These calculated values have been blurred a little, so none is exact

With approximate HSE06, we obtain for the B_Ga-C_N pair in wurtzite GaN a charge-neutral pair binding energy of 0.83 eV.
Calculations on a nearest-neighbor pair of a Cu_i interstitial and Al at a Hf site in monoclinic HfO2 (P21/c) with approximate HSE06 yield a binding energy (positive if they attract) (Al_Hf(0) + Cu_i(+2) → Al_Hf–Cu_i(+2)) of 1.87 eV.